Estimated by a model fitted to DFT

## P63/mmc Cd(10-10) on I4/mmm KAgO(101)
ML-predicted r2SCAN+rVV10 results
remark: this method failed a lab check: work of separation
work of separation per unit area: 0.63 J m⁻²

## cubic Ni3Ge (111) covered by TiSi2 (001) [Fddd]
ML-predicted r2SCAN+rVV10 results
work of separation per unit area: 4.55 J m⁻²

## cubic SrCl2 (110) covered by cubic Nb3Pt (110)
ML-predicted r2SCAN+rVV10 results
remark: this method failed a lab check: work of separation
work of separation per unit area: 1.1 J m⁻²

## P63/mmc AuSn(0001) on Cmc21 MoP2(111)
ML-predicted r2SCAN+rVV10 results
work of separation per unit area: 1.76 J m⁻²

## TaN (11-20) [P-6m2] covered by orthorhombic Ru2Si (010)
ML-predicted r2SCAN+rVV10 results
work of separation per unit area: 4.03 J m⁻²

## orthorhombic Sr2GeSe4 (010) covered by cubic ZnTe (110)
ML-predicted r2SCAN+rVV10 results
work of separation per unit area: 0.65 J m⁻²

## Na (110) on top of TiO2-ended BaTiO3 (001)
ML-predicted r2SCAN+rVV10 results
remark: this method failed a lab check: a work of adhesion's change between two substrates
interface separation energy: 1.54 J m⁻²

## F-43m NbRuSb(110) on R-3 Ba2BiSbO6(11-20)
ML-predicted r2SCAN+rVV10 results
work of separation per unit area: 2.23 J m⁻²

## rhombohedral KErS2 (10-14) covered by rhombohedral PtCoO2 (01-12)
ML-predicted r2SCAN+rVV10 results
remark: this method failed a lab check: work of separation
work of separation per unit area: 0.92 J m⁻²

## hexagonal Mg (0001) covered by monoclinic CoGe (001)
ML-predicted r2SCAN+rVV10 results
work of separation per unit area: 2.28 J m⁻²

## P63/mmc Zr2InN(0001) on Fm-3m NdTe(100)
ML-predicted r2SCAN+rVV10 results
work of separation per unit area: 1.94 J m⁻²

## orthorhombic Ir2Si (100) covered by tetragonal TaRu (101)
ML-predicted r2SCAN+rVV10 results
work of separation per unit area: 5.07 J m⁻²

## rhombohedral MoS2 (0001) covered by tetragonal Mo5Si3 (101)
ML-predicted r2SCAN+rVV10 results
remark: this method failed a lab check: work of separation
work of separation per unit area: 1.19 J m⁻²

## cubic HoTl (111) covered by cubic LaPd3 (111)
ML-predicted r2SCAN+rVV10 results
work of separation per unit area: 2.34 J m⁻²

## Zn (0001) on top of Ti2N (101)
ML-predicted r2SCAN+rVV10 results
remark: this method has passed no lab check, and failed one on pairs that react
interface separation energy: 2.53 J m⁻²

## cubic Rh (111) covered by hexagonal Pt2Si3 (10-10)
ML-predicted r2SCAN+rVV10 results
work of separation per unit area: 3.72 J m⁻²